Machine-learning estimates, not calculations

Compound, Theory, Remark, Interfacial work of separation [J m-2]
CoAl(110) on a ZrO2-terminated BaZrO3(001) (cubic perovskite structure) substrate, ML-estimated r2SCAN+rVV10, this method failed a lab check: a work of adhesion's change between two substrates, 1.3
Co(110) [Fm-3m]/Ir2Si(001) [Pnma] interface, ML-estimated r2SCAN+rVV10, -, 3.8
YPd3(110) [Pm-3m]/TaC(100) [Fm-3m] interface, ML-estimated r2SCAN+rVV10, -, 2.5
VIr3(100) [Pm-3m]/LaZn(110) [Pm-3m] interface, ML-estimated r2SCAN+rVV10, -, 4.1
Ba(110) on a BN(110) (zinc blende structure) substrate, ML-estimated r2SCAN+rVV10, this method failed its lab check, 1.3
YIr2(110) [Fd-3m]/Re(10-10) [P63/mmc] interface, ML-estimated r2SCAN+rVV10, -, 4.6
Cu3Au(111) on a SrO(110) (rock salt structure) substrate, ML-estimated r2SCAN+rVV10, this method failed a lab check: a work of adhesion's change between two substrates, 1.2
Ir(111) on a MgAl2O4(001) (spinel structure) substrate, ML-estimated r2SCAN+rVV10, this method failed a lab check: a work of adhesion's change between two substrates, 0.9
Hf2Ge(211) [I4/mcm]/Tm(0001) [P63/mmc] interface, ML-estimated r2SCAN+rVV10, -, 2.9
I-4 Ni3P(110) on P-3m1 CaMg2As2(0001), ML-estimated r2SCAN+rVV10, this method failed a lab check: work of separation, 1.3
TiSb2(101) [I4/mcm]/Pd3Sn(110) [Pm-3m] interface, ML-estimated r2SCAN+rVV10, -, 2.7
MoTe2(001) [P21/m]/SrBiO3(10-1) [P21/c] interface, ML-estimated r2SCAN+rVV10, this method failed a lab check: work of separation, 0.5
MoTe2(0001) [P63/mmc]/SnSe(010) [Cmcm] interface, ML-estimated r2SCAN+rVV10, -, 0.4
Ni3P(110) [I-4]/TiO2(110) [P42/mnm] interface, ML-estimated r2SCAN+rVV10, this method failed a lab check: work of separation, 0.7
Cu3Au(111) [Pm-3m]/VRh3(100) [Pm-3m] interface, ML-estimated r2SCAN+rVV10, -, 3.9
Y5Ge3(10-10) [P63/mcm]/Sn(110) [I41/amd] interface, ML-estimated r2SCAN+rVV10, -, 2.2
ZrGe(010) [Pnma]/YNi2(111) [Fd-3m] interface, ML-estimated r2SCAN+rVV10, -, 2.7
YCrO3(001) [Pnma]/FeP2(001) [Pnnm] interface, ML-estimated r2SCAN+rVV10, -, 1.9
TiC(100) [Fm-3m]/Mn2Au(110) [I4/mmm] interface, ML-estimated r2SCAN+rVV10, -, 2.3
B(11-20) [R-3m]/P2O5(100) [Pnma] interface, ML-estimated r2SCAN+rVV10, -, 1.3
Cr(100) [Im-3m]/Zr2Ni(101) [I4/mcm] interface, ML-estimated r2SCAN+rVV10, -, 3
Fd-3m YIr2(110) on R-3c InF3(10-14), ML-estimated r2SCAN+rVV10, this method failed a lab check: work of separation, 3.3
YCu5(10-10) [P6/mmm]/Ta6S(100) [C2/c] interface, ML-estimated r2SCAN+rVV10, -, 3
Pm-3m VIr3(110) on Cmcm HfGe2(021), ML-estimated r2SCAN+rVV10, -, 4